Estimates, from a fitted model

Columns: ML-estimated elastic constant c11 [GPa]; ML-estimated Debye temperature [kelvin]; ML-estimated energy of formation [eV/at.]; ML-estimated bulk modulus [gigapascals]
Sr₀.₅B₀.₅: 73 278 -0.22 38
Ta₀.₈W₀.₂: 308 275 -0.04 220
Cs2Li2La2Te3O10: 81 242 -2.2 40
Ti0.75Hf0.25B1.97: 637 991 -1.1 250
Al₀.₈Co₆.₃₂W₀.₁₇₆S₀.₇₀₄: 224 394 -0.19 180
Mn₃Sb₇: 96 251 -0.11 53
strontium fluorosilicate: 86 368 -3.8 52
Ir0.95Cr0.05O2: 371 430 -0.9 300
lanthanum chromium borate: 333 611 -2.7 180
VClF: 96 301 -2.3 39
Fe₂S: 163 369 -0.32 110
TbCrIrO6: 257 376 -2.1 160
Ir₀.₉₃Te₁.₉Sn₀.₁: 162 208 -0.34 90
Co₁.₂Ir₀.₀₅Ge: 271 399 -0.22 170
TiSn0.182N0.728 (Fm-3m): 371 593 -1.5 200
AlSb₀.₄As₀.₆: 107 343 -0.45 67
aluminum orthovanadate: 253 645 -2.8 120
Ru₀.₈Ni₀.₂ (No. 225): 458 494 0.05 280
Sn₀.₃Au₀.₇: 132 149 -0.10 110
potassium calcium fluoride: 111 419 -3.7 50
Sm0.79Y0.21S: 164 268 -2.3 70
nitrogen(III) fluoride: 4.70 139 -0.56 3.8
Mo₃Sb₂.₆₂Te₄.₃₈: 121 222 -0.26 63
Fe₀.₄Nd₀.₆VO₄: 162 400 -2.7 100
SiP₂W₅: 436 365 -0.26 300
SrBr₂O₆ (No. 205): 55 256 -0.8 32
Fe0.14Co0.86: 247 442 -0.04 180
NaRbSO₄ (No. 173): 64 347 -2.1 36
Cs0.1Au0.9 (Im-3m): 142 151 -0.09 100
Li₂Mn₃Yb₃Si: 74 234 -0.25 42
Ni₀.₄Co₀.₆F₂: 138 440 -2.3 110
K₃Si₂BiO₇: 96 345 -2.4 51